Machine-learning estimates, not calculations

| compound | functional | remark | work of separation W<sub>sep</sub> [J/m²] |
|---|---|---|---|
| NiB(111)/SnO<sub>2</sub>(100) | estimated r2SCAN+rVV10 | this method failed a lab check: work of separation | 1.53 |
| Im-3m Li(111) on F-43m BeS(110) | estimated r2SCAN+rVV10 | this method failed a lab check: work of separation | 0.58 |
| film of Ta(110) on V-ended SrVO<sub>3</sub>(001) | estimated r2SCAN+rVV10 | this method has passed no lab check, and failed one on pairs that react | 3.65 |
| Cu<sub>2</sub>ZnGeSe<sub>4</sub>(101)/GaAs(110) | estimated r2SCAN+rVV10 | - | 0.84 |
| I4/mmm BaO2(110) on P63/mmc Na3As(0001) | estimated r2SCAN+rVV10 | - | 0.65 |
| Ir(111)/NaCl(100) | estimated r2SCAN+rVV10 | this method failed a lab check: work of separation | 0.53 |
| film of Tl(0001) on MoC(10−10) | estimated r2SCAN+rVV10 | this method has passed no lab check, and failed one on pairs that react | 1.56 |
| P6/mmm TiB2(10-11) on C2/m CuAl(11-2) | estimated r2SCAN+rVV10 | - | 3.16 |
| I4/mmm Pa(101) on P63/mmc Zr(0001) | estimated r2SCAN+rVV10 | - | 3.43 |
| PaN(100)/rhombohedral GeTe(11-20) | estimated r2SCAN+rVV10 | this method failed a lab check: work of separation | 1.51 |
| Ag(001) on ZrSi(111) (FeB structure) | estimated r2SCAN+rVV10 | this method has passed no lab check, and failed one on pairs that react | 2.17 |
| PtCoO<sub>2</sub>(0001)/cubic HfO<sub>2</sub>(111) | estimated r2SCAN+rVV10 | this method failed a lab check: work of separation | 2.36 |
| LuRh<sub>2</sub>(111)/SrSe(100) | estimated r2SCAN+rVV10 | this method failed a lab check: work of separation | 1.43 |
| hexagonal Si<sub>3</sub>N<sub>4</sub>(0001)/GaSe(0001) [P6<sub>3</sub>/mmc] | estimated r2SCAN+rVV10 | - | 0.47 |
| Cmcm CrB(111) on R-3m CaUO4(01-12) | estimated r2SCAN+rVV10 | this method failed a lab check: work of separation | 1.58 |
| Nb<sub>3</sub>Sn(111)/Rb<sub>2</sub>TeCl<sub>6</sub>(111) | estimated r2SCAN+rVV10 | this method failed a lab check: work of separation | 1.6 |
| Fddd TiSi2(010) on P63/mmc Ru(10-10) | estimated r2SCAN+rVV10 | - | 5.28 |
| film of Ru(0001) on OsB<sub>2</sub>(110) | estimated r2SCAN+rVV10 | this method has passed no lab check, and failed one on pairs that react | 4.7 |
| Hf<sub>5</sub>Ge<sub>3</sub>(0001)/PrH<sub>2</sub>(111) | estimated r2SCAN+rVV10 | - | 1.97 |
| Zn(0001)/CaGe<sub>2</sub>O<sub>5</sub>(010) | estimated r2SCAN+rVV10 | this method failed a lab check: work of separation | 0.52 |
| P63/mmc Ru(10-10) on Fm-3m TbAs(100) | estimated r2SCAN+rVV10 | - | 3.17 |
| SiS<sub>2</sub>(010)/NaInS<sub>2</sub>(10-14) | estimated r2SCAN+rVV10 | - | 0.28 |
| Pt<sub>3</sub>Si(10-1)/ZrSe<sub>3</sub>(101) | estimated r2SCAN+rVV10 | this method failed a lab check: work of separation | 1.09 |
| P(010)/LaRhO<sub>3</sub>(001) | estimated r2SCAN+rVV10 | - | 1.27 |